# Output of a DFT surrogate for possibly hypothetical materials

Task: estimate the ML-r2SCAN+U result for monoclinic Cu2MgTiO4 [C2/m] (300 K).
Answer: κ-weighted median phonon relaxation time 13 ps

Task: estimate the ML-DFT-r2SCAN result for monoclinic KCdZn2(InO3)2F [C2/c] (300 K).
Answer: κ-weighted median phonon relaxation time 7 ps

Q: What does ML-DFT-r2SCAN give for Zn8Se7Te [F-43m] (at 300 K)?
A: The κ-weighted median phonon relaxation time is 68 ps.

Q: What does ML-r2SCAN+rVV10 give for InGeS [R-3m] (at 300 K)?
A: The κ-weighted median phonon relaxation time is 42 ps.

Q: What does ML-r2SCAN+rVV10 give for rhombohedral Cs5K3Cl8 [R-3m] (300 K)?
A: The κ-weighted median phonon relaxation time is 8 ps.

Task: estimate the ML-DFT-r2SCAN result for tetragonal Ti2GeBiF13 [P4/mmm] (300 K).
Answer: κ-weighted median phonon relaxation time 0.7 ps

Q: What does ML-DFT-r2SCAN give for orthorhombic RbAsWO5 [Pbcm] (300 K)?
A: The κ-weighted median phonon relaxation time is 1.9 ps.

Q: What does ML-r2SCAN+rVV10 give for triclinic Cs2Nd6N2Te7 [P1] (300 K)?
A: The κ-weighted median phonon relaxation time is 9 ps.

Q: What does ML-DFT-r2SCAN give for Pr3Sc5O12 [Ia-3d] (at 300 K)?
A: The κ-weighted median phonon relaxation time is 18 ps.

Task: estimate the ML-r2SCAN+U result for hexagonal Ba2ZnNiO5 [P-6m2] (300 K).
Answer: κ-weighted median phonon relaxation time 5 ps

Q: What does ML-r2SCAN+U+rVV10 give for orthorhombic Mo2O5 [Pmmn] (300 K)?
A: The κ-weighted median phonon relaxation time is 9 ps.

Task: estimate the ML-r2SCAN+rVV10 result for monoclinic Re3S4Br [P21/c] (300 K).
Answer: κ-weighted median phonon relaxation time 26 ps

Q: What does ML-DFT-r2SCAN give for double perovskite Sr2TbRuO6 (300 K)?
A: The κ-weighted median phonon relaxation time is 8 ps.

Q: What does ML-r2SCAN+rVV10 give for triclinic MnGa2Te3S [P1] (300 K)?
A: The κ-weighted median phonon relaxation time is 42 ps.

Task: estimate the ML-r2SCAN+rVV10 result for monoclinic Y2Re3GeBr8Cl6 [C2] (300 K).
Answer: κ-weighted median phonon relaxation time 10 ps

Task: estimate the ML-DFT-r2SCAN result for monoclinic Zn7CuPt2O12 [C2] (300 K).
Answer: κ-weighted median phonon relaxation time 35 ps